2L-Sb₂O₅ by ML-r2SCAN+rVV10 (remark: this method failed a lab check) → ideal work of separation 0.47 J m⁻²
ZnSnP₂(100) with a TiSi₂(010) (Cmcm) overlayer by ML-r2SCAN+rVV10 (remark: this method failed a lab check) → work of separation W_sep 1.9 J m⁻²
Zr₂IrNi₆ (No. 191) by ML-r²SCAN → plasma frequency 3.2 eV
FeGa₇(LaAs₄O₁₆)(AsO₄)₅ (No. 5) by ML-r²SCAN → incompressibility 48 GPa
ScAl₄ (No. 65) by ML-r²SCAN → incompressibility 88 GPa
Sr2CaPd4Ga3 (P-4m2) by ML-r²SCAN → elastic shear modulus 18 GPa
BaMg₃SiN₄ (No. 88), carbon incorporated on the nitrogen sublattice by ML-HSE (remark: further charges may be stable) → (0/−) charge transition level above the VBM 1.4 eV
crystalline Hf₃MoN₄/a-SiO₂ by ML-r²SCAN (remark: a learned potential made the glass; this method failed a lab check) → effective gate work function φ_m,eff 4.8 eV
Li₄ScGa₂ (No. 63) by ML-r2SCAN, quasi-harmonic to first order → mean linear thermal expansion coefficient at room temperature from r2SCAN 26 ppm/°C
monolayer α-In2Se3 (tetrahedral In down) on Pb(110) by ML-r2SCAN+rVV10 → unrelaxed separation energy per unit area 0.3 J m⁻²
SeRu2Si2 (I4/mmm), (001) surface by ML-RPBE → ΔE_O (RPBE) 1.4 eV
Y₃CrS₆ (No. 66) by ML-r²SCAN → effective mass of electrons 0.8 m₀